Rough figures, taken from calculations and perturbed at random.

The predicted average segregation energy per defect for the Rh Σ11(113) GB with B and H co-segregated to interstitial sites 1 and 2 respectively, using approximate r2SCAN (Ansatz, on a learned potential's structure, mesh ang: 32), is -0.5 eV.
If approximate r²SCAN is used for interstitial Cu (Cuᵢ) diffusion in monoclinic hafnia (q=+1), the resulting energy barrier for migration within the (1 0 0) plane is about 1.7 eV.
Evaluating the (+2/+1) level relative to the valence band maximum for a pair made of a substitutional F impurity at the N site and a vacant Ga site in alpha-gallium nitride with approximate r²SCAN gives -0.10 eV.
Q: What is the approximate r²SCAN monovacancy formation energy for Va(W)-mediated Ta(W) diffusion in bcc tungsten? A: 3.57 eV.
In approximate HSE06, the (+2/+1) level relative to the valence band maximum associated with a pair made of a native O interstitial and a native O interstitial in C-type yttria is about 0.19 eV.
For a pair made of a substitutional Si impurity at the Ga site and H in an interstitial position in cubic gallium arsenide, we find the approximate r²SCAN association energy (Si(Ga)⁺¹ + Hᵢ⁺¹ -> (Si(Ga)-Hᵢ)⁺², isolated defects minus complex) to be about -0.2 eV.
